| Crystal | Space group | System | Functional | Remark | Result |
|---|---|---|---|---|---|
| RaSrGaSbO6 | F-43m | - | ML-r2SCAN+rVV10 | - | formation enthalpy -2.45 eV atom⁻¹ |
| ordered LiTlSe1.5S0.5 | #5 | Tl-on-Li antisite defect, in the growth regime where the defect forms most readily | ML-r2SCAN+rVV10 with HSE06 band edges | further charges may be stable | defect formation enthalpy with the Fermi energy at midgap 0.08 eV |
| NiAsS | #31 | - | ML-r2SCAN | - | bulk elastic modulus 110 GPa |
| La5Sc5N8 | C2/m | neutral N vacancy, N-rich | ML-r2SCAN | - | defect formation enthalpy ΔHf 4.17 eV |
| Co38Fe29B33 metallic glass (at.%) | - | - | ML-r2SCAN | a learned potential made the glass | material density 7.57 g/cc |
| VPt/AlGaAs2(001) interface | - | - | ML-r2SCAN with HSE06 band edges | this method failed a lab check | ΦBn 0.95 eV |
| Mo66B34 metallic glass (at.%) | - | - | ML-r2SCAN | a learned potential made the glass; the modulus is about 15% above a fully relaxed glass's | elastic modulus (E) 253 GPa |
| LaYTeO6 | P212121 | (100) surface, from the bulk band edges | ML-HSE06 | - | IP 6.86 eV |